These calculated values have been blurred a little, so none is exact

Formula & Space group & System & Functional & Remark & Result \\
\hline
wurtzite GaN & - & single Fe atom replacing Ga paired with an interstitial Be atom at nearest-neighbour distance & approximate HSE06 & - & binding energy when E_F lies at the conduction band's bottom 2 eV \\
polar orthorhombic hafnium oxide & - & interstitial vanadium diffusion, charge state +2, unpaired electrons: 3 & approximate r²SCAN & r2SCAN's barrier changed by +0.32 eV from the smaller supercell to the larger, so it may not be converged in the cell's size & migration barrier height along [0 0 1] 2.83 eV \\
4H-SiC & - & one P atom in place of a host Si atom with a single Si vacancy as its nearest neighbour & approximate HSE06 & P_Si–v_Si can rearrange into a lower defect & transition level above valence band (0/-1) 1.61 eV \\
corundum (Al2O3) & - & complex of a C_O substitution and Mg on the Al site & approximate HSE06 & the host may rearrange around C_O–Mg_Al(+3); C_O(+4) may not be converged & energy gain upon C_O(+4) + Mg_Al(-1) → C_O–Mg_Al(+3) 2.56 eV \\
β-Ga2O3 & C2/m & S on O's site next to interstitial O & approximate HSE06 & S_O–O_i(+4) can rearrange into a lower defect; S_O–O_i(+4) may not be converged; the host may rearrange around S_O–O_i(+4); S_O(+4) may not be converged; the host may rearrange around S_O(+4) & binding energy for E_F pinned at the host's own trapped hole's level -0.14 eV \\
bixbyite In2O3 & - & vacant In site and a single O vacancy on neighbouring sites & approximate HSE06 & the host may rearrange around v_In–v_O(+3); the host may rearrange around v_In–v_O(+2) & ε(+3/+2) referenced to the valence band edge 0.09 eV \\
monoclinic ZrO2 & - & Cl atom occupying an O site paired with Ta in place of one Zr atom & approximate HSE06 & - & transition level for +1/0 relative to the VBM 4.21 eV \\
zinc-blende GaAs & - & N_As substitutional defect with a single Cu atom replacing Ga as its nearest neighbour & approximate HSE06 & - & binding energy (attraction positive) for Cu_Ga(-1) + N_As(0) → Cu_Ga–N_As(-1) 0.67 eV \\